Formula, Theory, Remark, Work of separation [J/m²]
rock salt-type ZrC (110) with a Pb (111) overlayer, ML-r2SCAN+rVV10, this method failed a lab check, 2.29
lithiophosphate-type Li3PO4 (010) with a Zn (0001) overlayer, ML-r2SCAN+rVV10, this method failed a lab check, 0.42
wurtzite-type ZnO (11−20) with a Ni (111) overlayer, ML-r2SCAN+rVV10, this method failed a lab check, 1.72
B-terminated CuAl2-type Ta2B (001) with a Pb (001) overlayer, ML-r2SCAN+rVV10, this method failed a lab check, 1.67
Al-terminated 211 MAX-type V2AlC (0001) with a Re (0001) overlayer, ML-r2SCAN+rVV10, this method failed a lab check, 4.51
antifluorite-type Li2O (111) with a Zn (0001) overlayer, ML-r2SCAN+rVV10, this method failed a lab check, 0.54
scheelite-type SrMoO4 (001) with an Ag (001) overlayer, ML-r2SCAN+rVV10, this method failed a lab check, 0.52
orthorhombic perovskite-type LaInO3 (010) with a Pt (001) overlayer, ML-r2SCAN+rVV10, this method failed a lab check, 2.21
FeB-type HfSi (210) with a Sr (111) overlayer, ML-r2SCAN+rVV10, this method failed a lab check, 1.60
trigonal boria-type B2O3 (01−11) with a Zr (0001) overlayer, ML-r2SCAN+rVV10, this method failed a lab check, 1.29
Sn-terminated 211 MAX-type Ti2SnC (0001) with a Rh (111) overlayer, ML-r2SCAN+rVV10, this method failed a lab check, 3.71
orthorhombic perovskite-type LaGaO3 (120) with an Al3Sc (111) overlayer, ML-r2SCAN+rVV10, this method failed a lab check, 1.53